Estimated by a model fitted to DFT

A carbon self-interstitial neighboring substitutional sodium on the carbon site in 3C-silicon carbide [F-43m, No. 216] was studied in ML-predicted HSE06 (remark: shallow levels aren't counted), where its (3+/2+) charge transition level above the VBM equals 0.27 eV.
Within ML-estimated HSE06, N on O's site next to Sn on Hf's site in monoclinic HfO2 [P21/c] (remark: shallow levels aren't counted) is found to have a (−/3−) charge transition level above the VBM of 4.99 eV.
Substitutional lanthanum on the gallium site neighboring substitutional aluminum on the gallium site in hexagonal gallium(III) nitride was studied in ML-estimated HSE06, where its binding energy of the complex (energy released on pairing) for Al_Ga⁰ + La_Ga⁺ ⇌ (Al_Ga-La_Ga)⁺ equals 0.1 eV.
Within ML-predicted HSE06, substitutional scandium on the aluminum site neighboring an oxygen antisite on the aluminum site in alpha-aluminum oxide [R-3c, No. 167] (remark: shallow levels aren't counted) is found to have a (0/−) charge transition level above the VBM of 3.77 eV.